Approximate values: calculated results with some random noise added.

In approximate r2SCAN+rVV10 with HSE06 band edges, the valence offset (film less substrate) associated with Pbcm CaNb2O4(100) on Pm-3m BaSnO3(100) is 2.98 eV.
For the valence offset (film less substrate) of a film of BeO (10-10) on RhF3 (11-20), approximate r2SCAN+rVV10 with HSE06 band edges yields 0.0 eV.
The valence offset (film less substrate) that approximate r2SCAN+rVV10 with HSE06 band edges assigns to a film of HfGeTe4 (010) on c-BN (110) is about 3.15 eV.
The entry for P-4m2 AlInP2(100) [zincblende (110)] on P213 RuSi(110) records the approximate r2SCAN+rVV10 with HSE06 band edges valence offset (film less substrate) as about -0.23 eV.
Note on a film of Li3NbO4 (100) on Cs2S (001): valence offset (film less substrate) with approximate r2SCAN+rVV10 with HSE06 band edges is about -2.0 eV.
With exchange and correlation described by approximate r2SCAN+rVV10 with HSE06 band edges, the valence offset (film less substrate) for R-3m YOF(0001) on Cm ScAl3N4(010) [wurtzite (11-20)] is about -2.1 eV.
Approximate r2SCAN+rVV10 with HSE06 band edges valence offset (film less substrate) for F-43m AlAs(110) on P213 FeSi(110): about -1.0 eV.
The entry for a film of AlInN2 (100) [wurtzite (11-20)] on Ba3Nb2O8 (0001) records the approximate r2SCAN+rVV10 with HSE06 band edges valence offset (film less substrate) as 2.61 eV.
